Machine-learning estimates, not calculations

estimated r2SCAN+rVV10 run on AlGaN2(110) [Pmc21] [wurtzite (10-10)] with a LiPd(0001) [P-6m2] overlayer (remark: this method failed a lab check: work of separation) finished: interfacial work of separation = 2 J m-2
estimated r2SCAN+rVV10 run on Fm-3m Rh(111) on Fm-3m CoSi2(111) finished: interfacial work of separation = 4.54 J m-2
estimated r2SCAN+rVV10 run on ZnGa2S4(100) [I-4] with an AlB2(0001) [P6/mmm] overlayer (remark: this method failed a lab check: work of separation) finished: interfacial work of separation = 0.86 J m-2
estimated r2SCAN+rVV10 run on HfO2(001) [P42/nmc] with a ZrO2(001) [P42/nmc] overlayer finished: interfacial work of separation = 2.59 J m-2